# Approximate values from a learned model for known or invented materials

ML-r²SCAN with HSE06 band edges run on Ba2Ge (Pnma), Na on Ba's site, in the growth that favours it most (remark: further charges may be stable) finished: formation energy at the VBM for charge state 0 = 0.38 eV
ML-r²SCAN with HSE06 band edges run on Al2Ge2O7 (No. 15), Si(Al), under the most favorable growth conditions for the defect (remark: further charges may be stable) finished: formation energy at the VBM for charge state 0 = 2.61 eV